Estimates, from a fitted model

compound | ML-estimated atomic volume [Å³]
Co₀.₅₇Zn₀.₄₃Fe₂O₄ 10.60
Al₅Pd₂ (#194) 15.77
SmZnBi₅O₁₀ 15.80
MgSnAg₂ 19.10
Mg₅Se₄Br₂O₁₂ 14.64
Cs₄Ti₂H₂O₅F₈ 17.54
Al₂Cu₂GeS₆ 19.32
ClH₃CLiO₇ 10.21
CaSe2O6F2 14.77
TaMoN₂ 10.37
C7H4I4FInO 19.92
Li₃Ca₀.₆Sr₀.₄MnN₃ 11.30
K₃Tc₂Rh₈ (#152) 19.19
Br₂H₁₀K₂O₁₄Se 12.30